A fitted model's guesses for materials that may not exist (not calculations):

Crystal	Symmetry	System	Method	Remark	Result
MoC(10-10) (P-6m2)/LiZnP(110) (F-43m) interface	-	-	ML-r2SCAN+rVV10 with HSE06 band edges	this method failed a lab check	electron barrier 0.62 eV
SrVO3/BeTe(001) interface	-	-	ML-r2SCAN with HSE06 band edges	this method failed a lab check	electron barrier 2.26 eV
ordered Hg0.25Mg0.75Te	P-43m	Mg diffusing interstitially, ion charge: 2, path: the easiest	ML-HSE06 on a learned potential's paths	-	migration barrier 0.79 eV
crystalline Rh/a-Al2O3 stack	-	-	ML-DFT (r2SCAN)	a learned potential made the glass	unrelaxed work of separation 1.20 J/m²
Ag2BeSnS4	I-4	Cr on Sn's site, in the growth that favours it most	ML-r2SCAN+rVV10 with HSE06 band edges	further charges may be stable	formation energy with Fermi level in mid gap 1.24 eV
Ta2TeO8 (100)	P21/c	-	ML-DFT (r2SCAN)	-	ionization potential 7.81 eV
Cu4Fe4CaBa3O12	P-1	-	ML-r2SCAN+U	-	hole mass 8.6 m_e
Hg0.5Zn0.5S/In0.625Ga0.375P on Si0.75Ge0.25(110)	-	-	ML-HSE06+SOC	this method failed a lab check	hole barrier from the first layer into the second -0.62 eV
Sr3Ir/a-ZrO2 stack, interfacial oxygen 4.5 nm⁻²	-	-	ML-DFT (r2SCAN)	a learned potential made the glass; this method failed a lab check	effective work function 3.48 eV
Au (gold)	Fm-3m	Ga at infinite dilution	ML-DFT (r2SCAN)	-	heat of solution from its element -0.22 eV
InIr4Co3 (112)	P4/mmm	-	an ML model of the study of adsorption in HSE06+D4 (starting from r2SCAN+rVV10's structures)	-	adsorption energy of CO by HSE06+D4 -2.40 eV
In3Mn/a-ZrO2 stack	-	-	ML-DFT (r2SCAN)	a learned potential made the glass	unrelaxed work of separation 0.50 J/m²